Calculated results with some random noise added

Mg on Zr's site next to Ta on Zr's site in monoclinic ZrO2 [P21/c] was studied in approximate HSE06 (remark: the host may rearrange around Mg_Zr–Ta_Zr(+1)), where its pair binding energy (positive if bound) for Mg_Zr⁰ + Ta_Zr⁺ → (Mg_Zr-Ta_Zr)⁺ equals 0.14 eV.
Within approximate HSE06, substitutional C adjacent to substitutional Ge (C_Si–Ge_Si) in diamond cubic Si is found to have a pair binding energy (positive if bound) for C_Si⁰ + Ge_Si⁰ → (C_Si-Ge_Si)⁰ of -0.23 eV.
Within approximate HSE06, a Ta atom occupying a Sn lattice site adjacent to a Zn atom occupying a Sn lattice site (Ta_Sn–Zn_Sn) in cassiterite (SnO2) is found to have a pair binding energy (positive if bound) for EF = Ev + Eg/2 of 1.84 eV.
Within approximate HSE06, a Ga atom occupying an In lattice site adjacent to interstitial F (Ga_In–F_i) in bixbyite In2O3 (remark: Ga_In–F_i(+1) can rearrange into a lower defect; Ga_In–F_i(+1) is lower with its parts further apart; Ga_In–F_i can rearrange into a lower defect; F_i(+1) can rearrange into a lower defect; F_i can rearrange into a lower defect) is found to have a pair binding energy (positive if bound) for Ga_In⁰ + F_i⁺ → (Ga_In-F_i)⁺ of 0.03 eV.
Within approximate HSE06, a vacancy on the Ga sublattice adjacent to interstitial Li (V_Ga–Li_i) in zinc-blende GaAs (remark: the atom fills the vacancy; v_Ga can rearrange into a lower defect) is found to have a pair binding energy (positive if bound) for EF = Ev + Eg/2 of 2.73 eV.
Within approximate HSE06, C on O's site next to S on O's site in monoclinic HfO2 [P21/c] (remark: C_O–S_O(+6) may not be converged; the host may rearrange around C_O(+6); C_O(+6) may not be converged; a level of C_O–S_O may be missing) is found to have a pair binding energy (positive if bound) for C_O⁶⁺ + S_O⁰ → (C_O-S_O)⁶⁺ of 2.09 eV.
Within approximate HSE06, a F atom occupying a N lattice site adjacent to a Si atom occupying a Ga lattice site (F_N–Si_Ga) in alpha-GaN is found to have a pair binding energy (positive if bound) for p-type limit, EF = Ev of -1.65 eV.
Within approximate HSE06, a La atom occupying a Hf lattice site adjacent to a Ti atom occupying a Hf lattice site (La_Hf–Ti_Hf) in zircon-type HfSiO4 is found to have a pair binding energy (positive if bound) for La_Hf⁻ + Ti_Hf⁰ → (La_Hf-Ti_Hf)⁻ of 0.15 eV.
A C atom occupying an Al lattice site adjacent to a C atom occupying an O lattice site (C_Al–C_O) in corundum (Al2O3) was studied in approximate HSE06 (remark: a level of C_Al–C_O may be missing), where its pair binding energy (positive if bound) for C_Al⁺ + C_O⁻ → (C_Al-C_O)⁰ equals 4.39 eV.
Within approximate HSE06, a N atom occupying a S lattice site adjacent to an O atom occupying a S lattice site (N_S–O_S) in 2H-MoS2 (remark: N_S–O_S(0) has its parts in two layers) is found to have a pair binding energy (positive if bound) for N_S⁰ + O_S⁰ → (N_S-O_S)⁰ of -0.11 eV.
Within approximate HSE06, a C atom occupying a Si lattice site adjacent to interstitial Cu (C_Si–Cu_i) in alpha-quartz SiO2 [P3221, no. 154] (remark: C_Si–Cu_i can rearrange into a lower defect) is found to have a pair binding energy (positive if bound) for C_Si⁰ + Cu_i⁺ → (C_Si-Cu_i)⁺ of 0.01 eV.
Within approximate HSE06, a Ge atom occupying a Ga lattice site adjacent to a vacancy on the O sublattice (Ge_Ga–V_O) in beta-Ga2O3 is found to have a pair binding energy (positive if bound) for neutral pair from neutral constituents of 0.47 eV.
A Mg atom occupying a Hf lattice site adjacent to a W atom occupying a Hf lattice site (Mg_Hf–W_Hf) in monoclinic ordered Hf0.5Zr0.5O2 [Pc, no. 7] (ordered alloy) was studied in approximate HSE06 (remark: the host may rearrange around Mg_Hf–W_Hf(+3); the host may rearrange around Mg_Hf(+1); a lower state of Mg_Hf(+1) may be missing), where its pair binding energy (positive if bound) for Mg_Hf⁺ + W_Hf²⁺ → (Mg_Hf-W_Hf)³⁺ equals 0.21 eV.
Within approximate HSE06, a C atom occupying a Si lattice site adjacent to a Hf atom occupying a Si lattice site (C_Si–Hf_Si) in beta-Si3N4 (remark: some electrons of C_Si–Hf_Si(-4) may be the host's own; C_Si–Hf_Si(-4) may not be converged; some electrons of Hf_Si(-2) may be the host's own) is found to have a pair binding energy (positive if bound) for C_Si²⁻ + Hf_Si²⁻ → (C_Si-Hf_Si)⁴⁻ of 1.5 eV.
Within approximate HSE06, an O atom occupying a Se lattice site adjacent to a Ta atom occupying a W lattice site (O_Se–Ta_W) in 2H-WSe2 is found to have a pair binding energy (positive if bound) for EF = Ev + Eg/2 of 0.5 eV.
F on O's site next to interstitial H in alpha-quartz GeO2 [P3121] was studied in approximate HSE06, where its pair binding energy (positive if bound) for F_O⁺ + H_i⁺ → (F_O-H_i)²⁺ equals -0.31 eV.
Within approximate HSE06, a B atom occupying a Si lattice site adjacent to a B atom occupying a Si lattice site (B_Si–B_Si) in 3C-SiC is found to have a pair binding energy (positive if bound) for EF = Ev + Eg/2 of -0.29 eV.
Within approximate HSE06, a Li atom occupying a Mg lattice site adjacent to a Li atom occupying a Mg lattice site (Li_Mg–Li_Mg) in rock-salt MgO is found to have a pair binding energy (positive if bound) for Li_Mg⁻ + Li_Mg⁻ → (Li_Mg-Li_Mg)²⁻ of -0.5 eV.
Within approximate HSE06, substitutional P adjacent to substitutional Si (P_Ge–Si_Ge) in diamond-cubic Ge [Fd-3m, no. 227] is found to have a pair binding energy (positive if bound) for EF = Ev + Eg/2 of 0.01 eV.
Substitutional Al adjacent to a single vacancy (Al_C–V_C) in cubic diamond (C) was studied in approximate HSE06, where its pair binding energy (positive if bound) for Al_C⁰ + V_C⁺ → (Al_C-V_C)⁺ equals 7 eV.
A S atom occupying a N lattice site adjacent to a S atom occupying a N lattice site (S_N–S_N) in wurtzite AlN was studied in approximate HSE06, where its pair binding energy (positive if bound) for neutral pair from neutral constituents equals 0.76 eV.
Within approximate HSE06, an O atom occupying a N lattice site adjacent to an O atom occupying a N lattice site (O_N–O_N) in hexagonal BN is found to have a pair binding energy (positive if bound) for O_N⁻ + O_N⁰ → (O_N-O_N)⁻ of 2.69 eV.
Within approximate HSE06, S on P's site next to a vacancy of P in zinc-blende GaP [F-43m] (remark: S_P–v_P(-1) can rearrange into a lower defect; the host may rearrange around S_P–v_P(-1); S_P–v_P can rearrange into a lower defect; v_P can rearrange into a lower defect) is found to have a pair binding energy (positive if bound) for S_P⁺ + V_P²⁻ → (S_P-V_P)⁻ of 1.15 eV.
Within approximate HSE06, a La atom occupying a Ca lattice site adjacent to interstitial H (La_Ca–H_i) in fluorite CaF2 (remark: La_Ca–H_i(+2) is lower with its parts further apart) is found to have a pair binding energy (positive if bound) for La_Ca⁺ + H_i⁺ → (La_Ca-H_i)²⁺ of -1.23 eV.
Within approximate HSE06, Al on Zn's site next to a vacancy of Zn in ZnTe [F-43m] is found to have a pair binding energy (positive if bound) for Al_Zn⁺ + V_Zn²⁻ → (Al_Zn-V_Zn)⁻ of 1.35 eV.
Within approximate HSE06, a Si atom occupying a Sc lattice site adjacent to a Si atom occupying a Sc lattice site (Si_Sc–Si_Sc) in cubic Sc2O3 is found to have a pair binding energy (positive if bound) for EF = Ev + Eg/2 of -0.37 eV.
Within approximate HSE06, a Ge atom occupying an Y lattice site adjacent to a Zr atom occupying an Y lattice site (Ge_Y–Zr_Y) in cubic Y2O3 [Ia-3, no. 206] is found to have a pair binding energy (positive if bound) for neutral pair from neutral constituents of 2.81 eV.
Within approximate HSE06, an Al atom occupying a Zn lattice site adjacent to an Al atom occupying a Zn lattice site (Al_Zn–Al_Zn) in zinc-blende ZnS [F-43m, no. 216] is found to have a pair binding energy (positive if bound) for neutral pair from neutral constituents of 0.33 eV.